scandium sesquisulfide (Sc2S3) in Fddd, orthorhombic, Sn-for-Sc substitution | ML-r2SCAN, against HSE06's band edges | ionization energy of the deepest defect level, measured from the nearer band edge: 0.484 eV
Co3RhO6 in R-3, O vacancy | ML-r2SCAN, against HSE06's band edges | ionization energy of the deepest defect level, measured from the nearer band edge: 0.98 eV
zinc(II) oxide (ZnO) in P63mc, hexagonal, Cu-for-Zn substitution | ML-r2SCAN, against HSE06's band edges | ionization energy of the deepest defect level, measured from the nearer band edge: 0.82 eV
Cs3PbAl7S13 in R3c, rhombohedral, As-for-S substitution | ML-r2SCAN, against HSE06's band edges | ionization energy of the deepest defect level, measured from the nearer band edge: 1.42 eV
Mg2CdSeS2 in Cmc21, orthorhombic, Na-for-Mg substitution | ML-r2SCAN+rVV10, against HSE06's band edges | ionization energy of the deepest defect level, measured from the nearer band edge: 1.00 eV
Li6ZnO4 in P42/nmc, tetragonal, As-for-O substitution | ML-r2SCAN+rVV10, against HSE06's band edges | ionization energy of the deepest defect level, measured from the nearer band edge: 2.47 eV
NdSCl in Pca21, orthorhombic, P-for-S substitution | ML-r2SCAN+rVV10, against HSE06's band edges (remark: 4f levels left out) | ionization energy of the deepest defect level, measured from the nearer band edge: 1.38 eV
stannic oxide (SnO2) in I4/mmm, tetragonal, H interstitial | ML-r2SCAN, against HSE06's band edges | ionization energy of the deepest defect level, measured from the nearer band edge: 0.222 eV
Cd2ZrSiP4 in I-4, tetragonal, In-for-Si substitution | ML-r2SCAN, against HSE06's band edges | ionization energy of the deepest defect level, measured from the nearer band edge: 0.247 eV
Bi2W3O12 in P21/c, monoclinic, Ga-for-Bi substitution | ML-r2SCAN, against HSE06's band edges | ionization energy of the deepest defect level, measured from the nearer band edge: 0.81 eV
Ti3SnO8 in Immm, orthorhombic, Tl-for-Sn substitution | ML-r2SCAN, against HSE06's band edges | ionization energy of the deepest defect level, measured from the nearer band edge: 0.59 eV
Ga12GeO20 in I23, interstitial H | ML-r2SCAN, against HSE06's band edges | ionization energy of the deepest defect level, measured from the nearer band edge: 0.284 eV